Task: estimate the ML-r²SCAN+rVV10 with HSE06 band edges result for Co(100) (Fm3̄m)/YCrO₃(100) (Pnma) (remark: this method failed a lab check).
Answer: electron barrier 1.89 eV

Task: estimate the ML-r²SCAN+rVV10 with HSE06 band edges result for Pm-3m MgAu(111) on I-42d ZnCN2(110) (remark: this method failed a lab check).
Answer: electron barrier 2.34 eV

Q: What does ML-r²SCAN+rVV10 with HSE06 band edges give for I4/m Ti5Se4(110) on F-43m ThNiSn(100) (remark: this method failed a lab check)?
A: The electron barrier is 0.03 eV.

Task: estimate the ML-r²SCAN+rVV10 with HSE06 band edges result for NdSe(100) (Fm3̄m)/LaCuO₂(011̄2) (R3̄m) (remark: this method failed a lab check; 4f levels left out).
Answer: electron barrier 0.54 eV